Surrogate-model predictions

* Pt₂Si(101) (I4/mmm)/Nb₃Se₄(101̄0) (P6₃/m): ML-predicted r2SCAN+rVV10 work of separation 1.54 J/m²
* Ti₂AlC(0001) (P6₃/mmc)/K₂Pt(111) (Fm3̄m): ML-predicted r2SCAN+rVV10 (remark: this method failed a lab check: work of separation) work of separation 2.15 J/m²
* LaRh(010) (Cmcm)/Co₂MnGe(110) (Fm3̄m): ML-predicted r2SCAN+rVV10 work of separation 2.5 J/m²
* AuSn₄(010) (Ccce)/Cu₃Au(111) (Pm3̄m): ML-predicted r2SCAN+rVV10 work of separation 1.77 J/m²